ML-r2SCAN+rVV10 shifted to the HSE06 gap gives C8H14I2N2O2 (space group P-1, #2) an optical constant n at 589 nm of 1.84.

ML-r2SCAN+rVV10 shifted to the HSE06 gap gives BeCl6KSb (space group P3, #143) an optical constant n at 589 nm of 1.89.

ML-r2SCAN+rVV10 shifted to the HSE06 gap predicts that cesium hexachlorotungstate(IV) (Cs2WCl6) (space group Fm-3m, #225) has an optical constant n at 589 nm of 1.93.

ML-r2SCAN shifted to the HSE06 gap predicts that AuBiO6Sr3 (space group R-3c, #167) has an optical constant n at 589 nm of 2.27.

ML-r2SCAN+rVV10 shifted to the HSE06 gap predicts that Cs2N4O3 (space group Pmc21, #26) has an optical constant n at 589 nm of 1.73.

ML-r2SCAN+rVV10 shifted to the HSE06 gap gives Ba3O7Zr2 (space group P42/mnm, #136) an optical constant n at 589 nm of 2.04.

ML-r2SCAN+U+rVV10 shifted to the HSE06 gap gives NH4Fe(HCO2)Cl2 (space group C2/c, #15) an optical constant n at 589 nm of 1.70.

ML-r2SCAN shifted to the HSE06 gap gives Rb3K(CO3)2 (space group P-3m1) an optical constant n at 589 nm of 1.55.

ML-r2SCAN shifted to the HSE06 gap predicts that N2O5Zr4 (space group P1, #1) has an optical constant n at 589 nm of 2.44.

ML-r2SCAN shifted to the HSE06 gap predicts that Zn4P6ON12 (space group I-43m) has an optical constant n at 589 nm of 2.01.

ML-r2SCAN+rVV10 shifted to the HSE06 gap predicts that C12H9MnO3S (space group C2, #5) has an optical constant n at 589 nm of 1.94.

ML-r2SCAN shifted to the HSE06 gap predicts that BaIrF6 (space group C2/m) has an optical constant n at 589 nm of 1.69.